Q: What does ML-HSE06+SOC give for Cd0.125Zn0.875Se/Mg0.5Hg0.5S, coherently strained to (001)-oriented GaAs (remark: this method failed a lab check)?
A: The valence band offset (Zn0.875Cd0.125Se relative to Hg0.5Mg0.5S) is 0.59 eV.

Q: What does ML-r2SCAN+rVV10 give for the (0001) facet of cobalt tantalum telluride (CoTaTe2) [No. 156] (from the bulk band edges)?
A: The ionization potential is 4.74 eV.

Q: What does ML-DFT-r2SCAN give for the Ga_Sn + Sn_Ga antisite pair in Pd2GaSn3 intermetallic [No. 160] (charge: 0)?
A: The total energy change on exchanging the positions of two nearby atoms is 0.16 eV.

Q: What does ML-DFT-r2SCAN give for the (1 1 -2) facet of copper zinc gallium sulfide (CuZn10GaS12) [No. 8]?
A: The surface energy σ is 0.53 J/m2.